| Compound | Space group | Method | Shear-wave speed cs [km s⁻¹] |
|---|---|---|---|
| ScCr2SnSe3S3 | R3, No. 146 | ML-DFT (r2SCAN) | 2.75 |
| intermetallic WMnRhRu | P-4m2, No. 115 | ML-DFT (r2SCAN) | 2.91 |
| intermetallic ZrNb5 | Cmmm, No. 65 | ML-DFT (r2SCAN) | 1.72 |
| Ti2Sn2MoWO14 | P1 | ML-DFT (r2SCAN) | 3.43 |